Estimates, from a fitted model

For each compound: ML-estimated volume per atom V₀ [Å³]; ML-estimated Debye temperature [K]
Rb0.5Ti3.5Fe0.88O8 is 11.94 540
KMgO4V is 15.10 410
Ga7Se10 (space group R32) is 24.9 240
ClHORb2 is 23.9 180
CeLu is 32.3 140
Cs2GaO12Si4Y is 15.67 420
Ce3S3.75Te0.25 is 24.6 270
GdO6PSr2 is 13.43 440